Properties predicted by machine learning for real and hypothetical materials:

Within ML-r2SCAN meta-GGA, a hexagonal strontium titanium oxide(10-14) slab in P63/mmc, #194 is found to have a surface energy σ of 1.2 J m-2.

Within ML-r²SCAN+rVV10 with HSE06 band edges, TaC(100) on a TeO2(101) substrate (remark: this method failed a lab check) is found to have a ΦBn of 1.2 eV.

the interface of In0.5625Ga0.4375As0.375P0.625 with AlP, pseudomorphic on AlAs0.25Sb0.75(001) was studied in ML-HSE06 with spin–orbit coupling (remark: this method failed a lab check), where its VBO (In0.5625Ga0.4375As0.375P0.625 relative to AlP) equals 0.4 eV.

an AuPb3/ZnTe(001) stack was studied in ML-r2SCAN meta-GGA, where its areal energy density of the interface equals 0.4 J m-2.

the interface of In0.25Ga0.75As0.625Sb0.375 with InxGa1−xAs (x = 0.8125), pseudomorphic on In0.875Al0.125As(001) was studied in ML-HSE06 with spin–orbit coupling (remark: this method failed a lab check), where its CBO (In0.8125Ga0.1875As relative to In0.25Ga0.75As0.625Sb0.375) equals -0.3 eV.

A substitutional Mn impurity at the Ca site in trigonal CaBr2·6H2O in P321, #150 (optimal growth conditions for forming the defect) was studied in ML-r²SCAN+rVV10 with HSE06 band edges (remark: further charges may be stable), where its defect formation energy at mid-gap equals 0.6 eV.

Within ML-DFT (PBEsol), cubic La2Er2GaS3 (lanthanum erbium gallium sulfide) in Pm-3m, #221 is found to have an E_f of -1.8 eV per atom.

Within ML-r²SCAN+rVV10 with HSE06 band edges, a film of Sr2NI(10-14) on AlP(110) is found to have a VBO (Sr2NI relative to AlP) of 0.4 eV.

Within ML-HSE06 with spin–orbit coupling, the interface of Mg0.125Cd0.875Te0.1875Se0.8125 with InAs1−xPx (x = 0.3125), pseudomorphic on InAs(001) (remark: this method failed a lab check) is found to have a CBO (InAs0.6875P0.3125 relative to Mg0.125Cd0.875Te0.1875Se0.8125) of -0.3 eV.

Within ML-r²SCAN+U, Y7Mn8SiTe8O48 in P1 is found to have a modulus of rigidity of 65 GPa.

an orthorhombic Ge2O7Pb2S(001) slab in Pmna, #53 was studied in ML-r²SCAN+rVV10, where its valence band maximum below the vacuum level equals 6.6 eV.

Within an ML model of a learned potential, non-crystalline (SiO2)0.75(Al2O3)0.219(Sc2O3)0.031 is found to have a density (d) of 2.4 g cm⁻³.

1L-SnS2 supported on TaN(110) was studied in ML-r²SCAN+rVV10, where its unrelaxed interfacial cleavage energy equals 6.6 J m-2.

Within ML-r²SCAN+rVV10, Pt(001) on VSi2(0001) (C40 structure) (remark: this method failed a lab check) is found to have a reversible work per unit area to separate the interface into two free surfaces of 5.0 J m-2.

a rhombohedral In2Na2S3Se(01-15) slab in R-3m, #166 was studied in ML-r²SCAN+rVV10, where its surface energy σ equals 0.5 J m-2.

a monoclinic GaKO8Se2(001) slab in C2/m, #12 was studied in ML-r2SCAN meta-GGA, where its valence band maximum below the vacuum level equals 6.0 eV.

amorphous Mg44In30Si26 oxide was studied in ML-r²SCAN+rVV10 (remark: a learned potential made the glass), where its mass per unit volume equals 4.2 g cm⁻³.

Within ML-r²SCAN+rVV10, non-crystalline (HfO2)0.489(TiO2)0.4(Al2O3)0.111 (remark: a learned potential made the glass) is found to have a modulus of elasticity in tension of 141 GPa.

The Tc–Y antisite pair in tetragonal BaYTc2O5 (barium yttrium technetium oxide) in P4/mmm, #123 (charge: 0) was studied in ML-r²SCAN+U, where its close anti-site pair energy equals 4.1 eV.

Within ML-r²SCAN+U+rVV10, orthorhombic Na5Ti9Cl26 (sodium titanium chloride) in Ima2, #46 is found to have an incompressibility of 25 GPa.

a monoclinic I2Mn2O7(021) slab in C2/m, #12 (from the bulk band edges) was studied in ML-r²SCAN+U, where its valence band maximum below the vacuum level equals 5.9 eV.

hexagonal MgSi2 (magnesium silicide) in P6222, #180 was studied in ML-r2SCAN meta-GGA, where its intrinsic resistivity at 300 K equals 25 μΩ-cm.

A H interstitial defect in monoclinic calcium pyrovanadate in C2/m, #12 was studied in ML-DD-RSH-CAM (remark: further charges may be stable), where its donor level (+/0) above Ev equals 3.4 eV.

Within ML-r²SCAN with HSE06 band edges, a MgIr2/H-terminated diamond(110) stack (remark: this method failed a lab check) is found to have a ΦBn of 4.6 eV.